Estimates, from a fitted model

For each compound: ML-estimated in-plane lattice constant [Angstrom]; ML-estimated Young's modulus [GPa]; ML-estimated thermal conductivity [W m⁻¹ K⁻¹]; ML-estimated formation enthalpy [eV/atom]; ML-estimated volume modulus [GPa]
hexagonal V₂Mn₃Rb₂CO₁₁ (P6₃/m, #176): 7.82 70 1.71 -2.2 62
P321 K2Co2B2O7: 6.42 74 3.63 -2.0 61
tetragonal calcium ytterbium cobalt arsenide (Ca₀.₉₄Yb₀.₀₆Co₁.₈₄As₂) (I4/mmm, #139): 4.014 112 15.4 -0.63 68
Im-3m Mo0.88Hf0.12: 5.638 297 94 -0.08 236
Fm-3c Cd13Sb: 10.91 49.8 32.6 -0.01 49.3
tetragonal Tm-Cu-Pt compound TmCu₂Pt₅ (I4/mmm, #139): 4.514 195 46.9 -0.57 201
P63mc Sr2.55Eu0.45Cu8Sn4: 7.68 84 18.3 -0.32 66
rhombohedral NaSr₃Be₃B₂.₉Al₀.₁O₉F₄ (R3m, #160): 8.68 97 1.83 -3.2 80
rhombohedral Cd₅GeH₁₁BrO (R3̄, #148): 11.31 31.2 0.99 -0.16 27.4
tetragonal neodymium cerium copper oxide (Nd₁.₈₂Ce₀.₁₈CuO₄) (I4/mmm, #139): 3.906 183 3.55 -2.9 139
Pm-3m ScO6: 5.422 39.0 3.45 -1.0 23.8
cubic cerium antimonide (CeSb₃) (Pm3̄m, #221): 4.620 86 11.5 -0.75 60
tetragonal BiCeSeNO (P4/nmm, #129): 3.973 105 1.65 -1.6 87
F-43m Te8AlCdMn4Ga: 8.91 41.8 1.46 -0.52 39.5
tetragonal Ho-Y compound Ho₂Y (I4/mcm, #140): 4.152 62 9.6 -0.07 41.4
hexagonal neodymium aluminum iron sulfide (Nd₃AlFeS₇) (P6₃, #173): 10.17 76 1.20 -1.9 66